Values estimated by a neural network for known or invented materials (not calculations):

In0.1875Al0.8125Sb/In0.875Al0.0625Ga0.0625As on GaSb(001)
functional: ML-HSE06 + SOC
remark: this method failed a lab check
conduction band offset of the second layer with respect to the first layer: -1.31 eV

amorphous As42Ge39Se19
functional: ML-DFT-r2SCAN
remark: a learned potential made the glass
ε(0): 19.6

R-3m SrCN2(01-12) on F-43m AlP(100)
functional: ML-r²SCAN+rVV10 with HSE06 band edges
valence band offset of the film with respect to the substrate: -1.68 eV

Bi3SbTe6 [#166], Br substitutional on Te, defect formation energy minimized over growth conditions
functional: ML-r²SCAN+rVV10 with HSE06 band edges
remark: further charges may be stable
formation energy (EF = Eg/2): 0.35 eV

amorphous Hf46Si35Al19 oxide
functional: ML-r²SCAN with HSE06's shift
remark: a learned potential made the glass; this method failed a lab check
predicted band gap energy by the Tauc method: 5.92 eV

Mg2TaNa3As4 [#111]
functional: ML-HSEsol
electronic contribution to the dielectric constant: 6.44

BaTiO3/Ba0.5Sr0.5TiO3 heterojunction, strained to KTaO3 (001)
functional: an ML model of a dielectric-dependent hybrid + SOC
remark: this method failed a lab check
valence band offset of the first layer with respect to the second layer: 0.00 eV

CoAsS [#31]
functional: ML-DFT-r2SCAN
remark: without LO-TO splitting
highest optical phonon frequency at Γ: 399 1/cm